CuAlSi2As4 (I-4), neutral Cu vacancy / ML-r2SCAN+rVV10 / total magnetic moment change ΔM upon vacancy formation 0.001 μB
V$_{3}$Fe$_{5}$Zn$_{2}$ (#99), neutral zinc vacancy / ML-r2SCAN meta-GGA / total magnetic moment change ΔM upon vacancy formation 0.065 μB
Fe$_{3}$Al$_{2}$Si$_{4}$ (#63), neutral iron vacancy / ML-r2SCAN meta-GGA / total magnetic moment change ΔM upon vacancy formation 0.001 μB
Zr8Ir4Be19 (P-3m1), neutral Zr vacancy / ML-r2SCAN meta-GGA / total magnetic moment change ΔM upon vacancy formation 0.004 μB
Ag$_{2}$PbHgAsSe$_{3}$ (#8), neutral silver vacancy / ML-r2SCAN+rVV10 / total magnetic moment change ΔM upon vacancy formation 0.001 μB
LiCd$_{2}$InSe$_{4}$ (#121), neutral selenium vacancy / ML-r2SCAN+rVV10 / total magnetic moment change ΔM upon vacancy formation -0.001 μB
Co$_{2}$Pt$_{3}$Al (#123), neutral cobalt vacancy / ML-r2SCAN meta-GGA / total magnetic moment change ΔM upon vacancy formation -1.820 μB
NiNb$_{2}$N$_{3}$ (#193), neutral nitrogen vacancy / ML-r2SCAN meta-GGA / total magnetic moment change ΔM upon vacancy formation 0.001 μB
CaAl$_{3}$CuPd$_{3}$Au$_{5}$ (#146), neutral copper vacancy / ML-r2SCAN meta-GGA / total magnetic moment change ΔM upon vacancy formation -0.001 μB
Ga$_{4}$Au$_{6}$S$_{5}$ (#157), neutral sulfur vacancy / ML-r2SCAN meta-GGA / total magnetic moment change ΔM upon vacancy formation -0.004 μB
CaIn$_{2}$Sn$_{4}$O$_{12}$ (#5), neutral oxygen vacancy / ML-r2SCAN+U / total magnetic moment change ΔM upon vacancy formation -0.001 μB
NbMnIr$_{2}$ (#139), neutral manganese vacancy / ML-r2SCAN meta-GGA / total magnetic moment change ΔM upon vacancy formation 4.060 μB
Sc$_{4}$Pd$_{3}$Au (#166), neutral gold vacancy / ML-r2SCAN meta-GGA / total magnetic moment change ΔM upon vacancy formation 0.000 μB
Zr4TaN2 (Cmcm), neutral N vacancy / ML-r2SCAN meta-GGA / total magnetic moment change ΔM upon vacancy formation 0.002 μB
Sc$_{4}$Au$_{3}$Rh (#166), neutral rhodium vacancy / ML-r2SCAN meta-GGA / total magnetic moment change ΔM upon vacancy formation -0.001 μB
AcGaTe$_{3}$ (#167), neutral tellurium vacancy / ML-r2SCAN meta-GGA / total magnetic moment change ΔM upon vacancy formation -0.003 μB
Ba$_{2}$TmVO$_{6}$ (#225), neutral oxygen vacancy / ML-r2SCAN+rVV10 (remark: 4f moments left out) / total magnetic moment change ΔM upon vacancy formation 1.934 μB
Mg$_{2}$OCl$_{2}$ (#36), neutral chlorine vacancy / ML-r2SCAN meta-GGA / total magnetic moment change ΔM upon vacancy formation 0.965 μB
TmScO3 (Ibca), neutral O vacancy / ML-r2SCAN meta-GGA (remark: 4f moments left out) / total magnetic moment change ΔM upon vacancy formation 0.001 μB
TcSiO$_{4}$ (#65), neutral technetium vacancy / ML-r2SCAN+U / total magnetic moment change ΔM upon vacancy formation 1.879 μB
Y$_{2}$Pd$_{6}$Sn (#164), neutral yttrium vacancy / ML-DFT (PBEsol) / total magnetic moment change ΔM upon vacancy formation 0.002 μB
strontium boroarsenate (SrBAsO$_{5}$) (#144), neutral oxygen vacancy / ML-r2SCAN meta-GGA / total magnetic moment change ΔM upon vacancy formation -0.002 μB
lead dysprosium telluride (PbDy4Te3) (Cmmm), V_Te^0 defect / ML-r2SCAN+rVV10 (remark: 4f moments left out) / total magnetic moment change ΔM upon vacancy formation 0.000 μB
AgBa$_{2}$AlTe$_{4}$ (#121), neutral tellurium vacancy / ML-r2SCAN+rVV10 / total magnetic moment change ΔM upon vacancy formation 0.002 μB